Approximate values from a learned model for possibly hypothetical materials:

ErAs on 4H-SiC (000-1) was studied in ML-r2SCAN with HSE06 band edges (remark: this method failed a lab check; 4f levels left out), where its Schottky barrier Φn equals 2.74 eV.

V3B2 on Si (111) was studied in ML-r2SCAN with HSE06 band edges (remark: this method failed a lab check), where its Schottky barrier Φn equals 0.50 eV.

Within ML-r2SCAN with HSE06 band edges, Ti3Pd5 on ZnO (0001) (remark: this method failed a lab check) is found to have a Schottky barrier Φn of -0.73 eV.

ErAs on Si(110) was studied in ML-r2SCAN with HSE06 band edges (remark: this method failed a lab check; 4f levels left out), where its Schottky barrier Φn equals 0.55 eV.

ErH2 on InGaP2 (110) was studied in ML-r2SCAN with HSE06 band edges (remark: this method failed a lab check; 4f levels left out), where its Schottky barrier Φn equals 0.62 eV.

ScSn2 on AlN (10-10) was studied in ML-r2SCAN with HSE06 band edges (remark: this method failed a lab check), where its Schottky barrier Φn equals 2.17 eV.

Eu on Ga2AsSb (110) was studied in ML-r2SCAN with HSE06 band edges (remark: this method failed a lab check), where its Schottky barrier Φn equals 0.14 eV.

Within ML-r2SCAN with HSE06 band edges, MoNi4 on BeTe (110) (remark: this method failed a lab check) is found to have a Schottky barrier Φn of 1.71 eV.

Within ML-r2SCAN with HSE06 band edges, Ti2Ga on Cd2SeTe(001) (remark: this method failed a lab check) is found to have a Schottky barrier Φn of -0.05 eV.

ZrSi2 on AlGaN2(000-1) was studied in ML-r2SCAN with HSE06 band edges (remark: this method failed a lab check), where its Schottky barrier Φn equals 1.82 eV.

Ti3Au on GaN (0001) was studied in ML-r2SCAN with HSE06 band edges (remark: this method failed a lab check), where its Schottky barrier Φn equals 0.53 eV.

HfNi2Si2 on Si(110) was studied in ML-r2SCAN with HSE06 band edges (remark: this method failed a lab check), where its Schottky barrier Φn equals 0.51 eV.

Gd3Si5 on AlGaN2 (0001) was studied in ML-r2SCAN with HSE06 band edges (remark: this method failed a lab check; 4f levels left out), where its Schottky barrier Φn equals 1.21 eV.

ScGa2 on AlN(000-1) was studied in ML-r2SCAN with HSE06 band edges (remark: this method failed a lab check), where its Schottky barrier Φn equals 2.04 eV.

WIr on InP (100) was studied in ML-r2SCAN with HSE06 band edges (remark: this method failed a lab check), where its Schottky barrier Φn equals 0.41 eV.

Zr3Si2 on GaSb(001) was studied in ML-r2SCAN with HSE06 band edges (remark: this method failed a lab check), where its Schottky barrier Φn equals 0.43 eV.